# Predictions of a model fitted to DFT for known or invented materials (not simulated directly)

ML-DFT (r2SCAN) predicts that cubic Rb3AsSe3 in P2_13, No. 198 (300 K) has a kL (no isotope scattering) of 0.273 W m-1 K-1.

ML-DFT (r2SCAN) gives Tb7Ga3Te12 in P1 a mean κ_lat at 300 K with no phonon–isotope scattering (r2SCAN phonon BTE) of 0.87 W m-1 K-1.

ML-DFT (r2SCAN) gives YBO2Se in Cmc21 (at 300 K) a kL (no isotope scattering) of 3.8 W m-1 K-1.

ML-DFT (r2SCAN) gives rhombohedral Hf2Tl2CuAgS6 in R-3, No. 148 (temperature: 300) a mean κ_lat at 300 K with no phonon–isotope scattering (r2SCAN phonon BTE) of 0.57 W m-1 K-1.

ML-DFT (r2SCAN) predicts that GdMoO4I in C2/m (at 300 K) has a kL (no isotope scattering) of 1.29 W m-1 K-1.

ML-r2SCAN+rVV10 predicts that Ga4SnTe7 in Pmn21 has a mean κ_lat at 300 K with no phonon–isotope scattering (r2SCAN phonon BTE) of 1.01 W m-1 K-1.

ML-DFT (r2SCAN) gives orthorhombic K5Li2NdF10 in Pnma, No. 62 (300 K) a kL (no isotope scattering) of 1.00 W m-1 K-1.

ML-DFT (r2SCAN) predicts that trigonal Ba3MgTi2O8 in P-3, No. 147 (300 K) has a kL (no isotope scattering) of 1.88 W m-1 K-1.